Compound & Symmetry & Functional & Remark & Result \\
\hline
BaIrSe (barium iridium selenide) & P2$_{1}$3, no. 198 & ML-r2SCAN+rVV10 & - & λ$_{dip}$ (reflectance) 552 nm \\
Si2CoGe2 & I4/mmm & ML-r2SCAN & - & total magnetic moment per atom 0.000 μ_B/atom \\
Y$_{3}$VO$_{7}$ (yttrium vanadium oxide) & C222$_{1}$, no. 20 & ML-DD-r2SCANH with spin-orbit coupling & - & difference between the lowest direct and fundamental band gaps (E$_{dir}$ − E$_{g}$) in DD-r2SCANH 0.142 eV \\
Ir8AlP2 & Immm & ML-r2SCAN & - & cohesive energy 6.47 eV per atom \\
CuMgCoF6 & C2/c & ML-r2SCAN+U and HSE06 & - & electronic polarizability 7.3 Å³ per formula unit \\
Ba$_{2}$SeS & Pmmn, no. 59 & ML-r2SCAN+rVV10 shifted to the HSE06 gap & - & long-wavelength refractive index 2.15 \\
KGeF$_{5}$ & P312, no. 149 & ML-r2SCAN + SOC & - & spin splitting Δ$_{CB}$ 0.0 meV \\
Ca$_{2}$PdAgP$_{2}$ (calcium palladium silver phosphide) & P$\bar{6}$m2, no. 187 & ML-r2SCAN & - & Debye temperature 335 K \\
CrRhTiO$_{6}$ (chromium rhodium titanium oxide) & P4$_{2}$nm, no. 102 & ML-r2SCAN+U & - & bulk modulus B 238 GPa \\
Ba$_{6}$Ag$_{2}$P (barium silver phosphide) & P2$_{1}$/c, no. 14 & ML-r2SCAN & - & ħω_p (max) 1.41 eV \\
La$_{2}$Ir$_{3}$Ga$_{5}$ intermetallic & R3m, no. 160 & ML-r2SCAN & - & volume-normalised absorption cross-section of a small spherical particle in water over 700–1350 nm 5.70 μm²/μm³ \\
Gd$_{6}$H$_{6}$N$_{2}$O$_{2}$Se & P2$_{1}$/c, no. 14 & ML-r2SCAN+rVV10 & - & average volume per atom 14.2 Å³ per atom \\
Ag3Pd4 & P63/m & ML-r2SCAN & - & real relative permittivity (n² − k²) at 633 nm -7.2 \\
Ag2CoF9Zr & Amm2 & ML-r2SCAN & - & wavenumber of the most intense infrared band 451 cm⁻¹ \\
Sr$_{4}$CoAsO$_{8}$ & Cmmm, no. 65 & ML-HSE06 & - & reflectance in the transparent region below the gap 0.112 \\
ZnSb$_{2}$Se & R3m, no. 160 & ML-r2SCAN+rVV10 & - & average volume per atom 28.7 Å³ per atom \\
LiVF$_{6}$ (lithium vanadium fluoride) & C2/m, no. 12 & ML-r2SCAN + SOC & - & hole-band spin splitting 0.00 meV \\
YZn$_{2}$ intermetallic & Cmmm, no. 65 & ML-r2SCAN & - & DOS at the Fermi level 0.65 per eV per atom \\
Ba3YMo2O9 & Cm & ML-r2SCAN+U & - & bulk modulus B 142 GPa \\
CaMg$_{3}$Ga$_{2}$ intermetallic & Immm, no. 71 & ML-r2SCAN & - & universal anisotropic index 0.60 \\
Ta$_{6}$Mo$_{5}$Zn intermetallic & Immm, no. 71 & ML-r2SCAN & - & CIELAB lightness L* 80.3 \\
SrBeAu$_{3}$F$_{7}$ (strontium beryllium gold fluoride) & P2$_{1}$/c, no. 14 & ML-r2SCAN & - & hole effective mass along [001] 3.0 mₑ \\
Sr$_{4}$Mg$_{3}$Co intermetallic & P4/mmm, no. 123 & ML-r2SCAN & - & stiffness coefficient c$_{44}$ 19.7 GPa \\
interface between Ca(111) and AlN(11$\bar{2}$0) (wurtzite structure) & - & ML-r2SCAN+rVV10 & this method failed a lab check & θ$_{c}$ 5 deg \\